Surrogate-model predictions

When Fm-3m CoSi<sub>2</sub>(110) with a Fm-3m Pt(111) overlayer is calculated with ML-estimated r2SCAN+rVV10, the work of separation per unit area is 4.56 J/m2. We ran ML-estimated r2SCAN+rVV10 on a Tl(0001)/V-terminated V<sub>3</sub>Si(111) (A15 structure) stack (remark: this method has passed no lab check, and failed one on pairs that react) and found that its interface separation energy is 2.2 J/m2. We ran ML-estimated r2SCAN+rVV10 on Immm Sr<sub>2</sub>PdO<sub>3</sub>(001) with a P-3m1 La<sub>2</sub>O<sub>3</sub>(0001) overlayer and found that its work of separation per unit area is 1.24 J/m2. We ran ML-estimated r2SCAN+rVV10 on Pbam Ti<sub>9</sub>Se<sub>2</sub>(010) with a Fm-3m Au(111) overlayer and found that its work of separation per unit area is 2.31 J/m2.